# Output of a DFT surrogate for known or invented materials (not first-principles results)

ML-r2SCAN+rVV10 with HSE06 band edges gives monolayer PtTe2 on Ti(11-20) (remark: this method failed a lab check) an electron barrier of 1.36 eV.
ML-r2SCAN+rVV10 predicts that the cadmium(0001)–tungsten carbide-structured molybdenum monocarbide (10−11) interface (remark: this method failed a lab check) has a work of separation of 1.95 J/m².
ML-r2SCAN+rVV10 with HSE06 band edges gives the point defect Se<sub>S</sub> in LiAg<sub>3</sub>Sc<sub>4</sub>S<sub>8</sub> [R-3m] (remark: further charges may be stable) a transition level above valence band (+1/0) of 0.01 eV.
ML-r2SCAN+U+rVV10 predicts that the (001) surface of CaTi4O8 [C2/m] has a surface energy of 0.80 J/m².